Surrogate-model predictions (not calculations):

ML-DFT (r2SCAN) predicts that orthorhombic PtSrAs2O5 (space group Pmmn, No. 59) has an effective hole mass of 1.35 mₑ.

ML-DFT (r2SCAN) predicts that the (112) surface of LuRuC (space group P4/mmm) has an electron work function of 3.53 eV.

ML-DFT (r2SCAN) predicts that LiPaGeS4 (space group Imma) has a shear modulus of elasticity of 18.7 GPa.

ML-r²SCAN+rVV10 with HSE06 band edges predicts that the X1-La2SiO5(010)/cubic Ge(100) interface has a VBO (La2SiO5 relative to Ge) of -3.71 eV.

ML-r²SCAN+rVV10 gives orthorhombic InZnKS2 (space group Cmme, No. 67) a ΔHf of -0.94 eV/atom.

ML-DFT (r2SCAN) predicts that cubic InIr (space group Pm-3m, No. 221) (remark: without LO-TO splitting) has a top zone-centre optical mode of 166 cm^-1.

ML-r²SCAN+rVV10 gives bilayer SbTeO4(OH) (remark: this method failed a lab check) a reversible work of separation per unit interface area of 0.429 J m-2.

ML-DFT (r2SCAN) predicts that SiO2/HfO2 (amorphous, oxide dipole layer with Pm/Sn = 75/25) (remark: a learned potential made the glass; this method failed a lab check; the HfO2 is largely crystalline) has a shift in threshold voltage of -0.437 V.

ML-G0W0 with spin-orbit coupling gives hexagonal SnInAlBa4Se7 (space group P-6c2, No. 188) an estimated energy band gap of 1.98 eV.

ML-r²SCAN+rVV10 predicts that PuBr3-type DyCl3(001) grown on tetragonal Cu2WS4(001) (remark: this method failed a lab check) has a work of separation (WoS) of 0.19 J m-2.

ML-hybrid DFT (HSE06) gives tetragonal Pt2Na4Rb2O5 (space group P42/mnm, No. 136) a clamped-ion dielectric permittivity ε(∞) of 3.54.

ML-HSE06, on the structure from r²SCAN+U predicts that Sr2CrSbO6 (space group P21/c) has a clamped-ion dielectric permittivity ε(∞) of 4.10.

ML-DFT (r2SCAN) predicts that Sn on BeTe(110) has an interfacial energy of 0.49 J m-2.

ML-DFT (r2SCAN) predicts that AuAl2 on an AlN(10-10) substrate has an interfacial energy of 1.95 J m-2.

ML-DFT (r2SCAN) gives amorphous (In2O3)0.515(SiO2)0.242(MgO)0.242 (remark: a learned potential made the glass) a static k value of 13.3.

ML-DFT (r2SCAN) predicts that monoclinic CsH5I2O6F4 (space group P21/c, No. 14) has a K0 of 18.2 GPa.

ML-PBE0 predicts that monoclinic Na2TiTaSn2O12Br (space group Cc, No. 9) has an εs of 19.2.

ML-r²SCAN with HSE06 band edges predicts that magnesium replacing gallium in monoclinic SnGa4S7 (space group Pc, No. 7) (in the growth limit that most favours this defect) (remark: further charges may be stable) has a defect formation energy at mid-gap of 0.43 eV.

ML-DFT (r2SCAN) gives a single lanthanum impurity atom in hexagonal hafnium (Hf) (space group P63/mmc, No. 194) an impurity solution energy relative to its pure element of 1.15 eV.

ML-hybrid DFT (HSE06) gives a (011) slab of orthorhombic Ag5YTe4 (space group Immm, No. 71) (from the bulk band edges) an E_vac − E_VBM of 5.06 eV.

an ML model of a dielectric-dependent hybrid + SOC gives BiAlxSc1−xO3 (x = 0.75)/BaxCa1−xSnO3 (x = 0.5) on YGaO3(001) (remark: this method failed a lab check) a CBO (Ba0.5Ca0.5SnO3 relative to BiAl0.75Sc0.25O3) of -0.17 eV.

ML-DFT (r2SCAN) predicts that a (0001) slab of trigonal NiPd2 (space group P-3m1, No. 164) has a surface energy σ of 1.38 J m-2.

ML-r²SCAN with HSE06's shift predicts that amorphous Lu20Sb35Se45 (at.%) (remark: a learned potential made the glass; this method failed a lab check) has an estimated E_Tauc of 1.27 eV.

ML-DFT (r2SCAN) predicts that the (11-20) surface of Zn2Ga2In2As4SeS (space group P3m1) has an E_vac − E_VBM of 5.31 eV.